crystalline Zr3Bi/amorphous Al2O3 interface, with 7 interfacial O atoms per nm² / ML-r2SCAN (remark: a learned potential made the glass) / work per unit area to separate the interface without relaxation 2.5 J m-2
ReTc/amorphous HfO2 interface / ML-r2SCAN (remark: a learned potential made the glass) / work per unit area to separate the interface without relaxation 2.7 J m-2
Mo3Ti/amorphous HfO2 interface / ML-r2SCAN (remark: a learned potential made the glass) / work per unit area to separate the interface without relaxation 3.1 J m-2
crystalline Pb3PdN4 on amorphous HfO2 / ML-r2SCAN (remark: a learned potential made the glass) / work per unit area to separate the interface without relaxation 1.0 J m-2